# ML estimates for possibly hypothetical materials

We ran ML-r2SCAN on Y4Ru3Sn (No. 123) and found that its interband part of Im ε(ω) at a photon energy of 0.5 eV is 53.
When Sr2Rh4PdSi3 (P-4m2) is calculated with ML-r2SCAN, the interband part of Im ε(ω) at a photon energy of 0.5 eV is 62.
We ran ML-r2SCAN on Pd3PtSb2 (No. 36) and found that its interband part of Im ε(ω) at a photon energy of 0.5 eV is 71.
We ran ML-r2SCAN on YHf3In3CuAu3 (No. 107) and found that its interband part of Im ε(ω) at a photon energy of 0.5 eV is 37.2.
When MgHfSc2 (P63/mmc) is calculated with ML-r2SCAN, the interband part of Im ε(ω) at a photon energy of 0.5 eV is 58.
When Ca2Sc2Si2O (No. 139) is calculated with ML-r2SCAN, the interband part of Im ε(ω) at a photon energy of 0.5 eV is 11.9.
When BaAl6Zn5Cu6 (Cmmm) is calculated with ML-r2SCAN, the interband part of Im ε(ω) at a photon energy of 0.5 eV is 102.
We ran ML-r2SCAN on LaTi2Ir5Rh (No. 35) and found that its interband part of Im ε(ω) at a photon energy of 0.5 eV is 65.
When HfMnGa3Pd (Pmm2) is calculated with ML-r2SCAN, the interband part of Im ε(ω) at a photon energy of 0.5 eV is 57.
When ScNiZnGa2 (No. 129) is calculated with ML-r2SCAN, the interband part of Im ε(ω) at a photon energy of 0.5 eV is 66.
When Nb14AlZn (No. 65) is calculated with ML-r2SCAN, the interband part of Im ε(ω) at a photon energy of 0.5 eV is 137.
We ran ML-r2SCAN on BaMg2Sc2In10Cu3 (P4/mmm) and found that its interband part of Im ε(ω) at a photon energy of 0.5 eV is 93.